These calculated values have been blurred a little, so none is exact.

Next is Pd diffusing interstitially in gallium mononitride (neutral charge state), where approximate r2SCAN puts the migration barrier (within the (0 0 1) plane) at 1.0 eV.
Q: What is the approximate r2SCAN segregation energy (from the interior of In0.5Ga0.5As) for an interfacial Cd impurity occupying the Al, Ga or In site in the In0.5Al0.5As-on-In0.5Ga0.5As(001) heterostructure (0.72×10¹⁴ atoms/cm²)? A: 0.03 eV.
The segregation energy (from the interior of In0.5Ga0.5P) obtained with approximate HSE06 for Sb substituting for P at the In0.5Al0.5P/In0.5Ga0.5P(001) heterointerface (1.55×10¹⁴ atoms/cm²) is 0.01 eV.
As for Mg incorporated on Al or Ga sites at the Al0.25Ga0.75N/GaN(0001) heterojunction interface (2.85×10¹⁴ atoms/cm²), the energy relative to the main interface site (in place of Ga, in the fifth atomic layer of GaN) with approximate r2SCAN comes out at about -0.03 eV.
With approximate r2SCAN, the migration barrier (along [0 0 1]) for Ge diffusing interstitially in β-gallium sesquioxide (4+ charge state) (remark: In r2SCAN a form with the displaced host atom further from the guest, or the host further rearranged, lies up to 0.1 eV below the lowest compact form) is about 1.12 eV.
When Sn substituting for Si on the film side of the interface between Si and amorphous Ti0.50Si0.50 (sample 10, site 1, coordinated by 1 Ti and 3 Si) is treated with approximate r2SCAN (VASP, relaxed), the shift of the electron barrier is about 0.0 eV.
Q: What is the approximate HSE06 transition level below conduction band (+2/+1) for the complex formed by Se on a lattice site and an interstitial O atom in elemental silicon? A: about 0.2 eV.
Note that the approximate r2SCAN with HSE06 band edges hole barrier for a film of Zr2Pd on germanium (100) (remark: this method failed its lab check) is -0.2 eV.
The predicted hole barrier for a Fm-3m scandium arsenide (100) contact on I41/amd Mg2NF (001) (remark: this method failed a lab check: a barrier's change between two metals on one substrate), using approximate r2SCAN+rVV10 with HSE06 band edges, is 1.9 eV.
For the activation energy of diffusion of W-vacancy-assisted migration of W-site Mg in wolfram, approximate r2SCAN yields about 4.8 eV.
With exchange and correlation described by approximate HSE06, the segregation energy (from the interior of Si0.75Ge0.25) for an interstitial O atom at the Si0.75Ge0.25-on-Si(110) interface (1.19×10¹⁴ atoms/cm²) (remark: the alloy is an ordered stand-in) is -0.09 eV.
For the complex formed by As-site C and a vacancy on the As sublattice in aluminium arsenide, the approximate HSE06 binding energy (positive if they attract) (between neutral defects) is 2.1 eV.
System: InAs0.8125P0.1875/InAs0.4375P0.5625 on GaSb(001); functional: approximate HSE06 + SOC; hole barrier from the first layer into the second: about 0.13 eV.
For wide sample 1 of an amorphous Ti0.50(Si,Ge)0.50 contact to Si0.5Ge0.5 with S-for-Si substitution at film site 1 (coordination: 3 Ge, 1 Si), the segregation energy from the bulk at the approximate HSE06 + SOC level of theory is about -2.3 eV.
For R-3m GST124 (0001) grown on P42/nmc hafnium oxide (101), the approximate r2SCAN+rVV10 with HSE06 band edges conduction offset (film less substrate) is about -3.08 eV.
In the case of F diffusing interstitially in zinc-blende boron monoarsenide (1+ charge state) (remark: At the lowest form or the saddle a carrier is only weakly bound, and spreads over much of the supercell; The program warned of excitonic_instability at the lowest form or on the highest hop, so an electronic state may not be the lowest), the migration barrier (in all three dimensions) from approximate r2SCAN is about 1.88 eV.
